Surrogate-model predictions

Q: What does surrogate HSE06 hybrid DFT give for an Ag(Si)-C(Si) pair in 4H-silicon carbide (remark: shallow levels aren't counted)?
A: The transition level above valence band (+1/0) is 0.17 eV.

Q: What does ML-estimated HSE06 hybrid DFT give for a Be(Hf)-Sc(Hf) pair in monoclinic hafnium oxide [P21/c]?
A: The binding energy (positive if they attract) (Be_Hf(-2) + Sc_Hf(-1) → Be_Hf–Sc_Hf(-3)) is -0.24 eV.